Estimates for ideal, clean interfaces

C2221 Y3TaO7(010) on Fm-3m ZrO2(110)
functional: ML-estimated r2SCAN+rVV10
work of separation: 1.3 J/m^2

Fm-3m Rh(110) on Cmcm YGe3(010)
functional: ML-estimated r2SCAN+rVV10
work of separation: 4.73 J/m^2

Fm-3m LaBi(100) on Pnma ZrPtGe(001)
functional: ML-estimated r2SCAN+rVV10
work of separation: 1.78 J/m^2

Pb(110) on a Sr3BiN(100) substrate
functional: ML-estimated r2SCAN+rVV10
remark: this method failed a lab check: work of separation
work of separation: 0.95 J/m^2

I4/mmm WSi2(001) on I4/mmm BaO2(001)
functional: ML-estimated r2SCAN+rVV10
remark: this method failed a lab check: work of separation
work of separation: 2.08 J/m^2

P-4m2 InGaP2(100) [zincblende (110)] on R-3m KErS2(10-14)
functional: ML-estimated r2SCAN+rVV10
work of separation: 0.62 J/m^2

TiGa3(101) on an Au(111) substrate
functional: ML-estimated r2SCAN+rVV10
work of separation: 2.69 J/m^2

Tb(0001) on a V3Sn(111) substrate
functional: ML-estimated r2SCAN+rVV10
work of separation: 3.34 J/m^2

Pm-3m PrHg(110) on I-42d CuAlS2(101)
functional: ML-estimated r2SCAN+rVV10
remark: this method failed a lab check: work of separation
work of separation: 1.57 J/m^2

Sc2Se3(001) on a TlBr(110) substrate
functional: ML-estimated r2SCAN+rVV10
work of separation: 0.72 J/m^2

Na2HgO2(001) on a Sr3GeO(010) substrate
functional: ML-estimated r2SCAN+rVV10
work of separation: 0.69 J/m^2

InP(110) on a B2O3(01-11) substrate
functional: ML-estimated r2SCAN+rVV10
work of separation: 0.23 J/m^2